amorphous HfO2-Y2O3-TiO2 (molar ratio 79.8:12.4:7.9) was studied in ML-r²SCAN+rVV10 (remark: a learned potential made the glass), where its formation energy per atom (E_form) equals -3.75 eV atom⁻¹.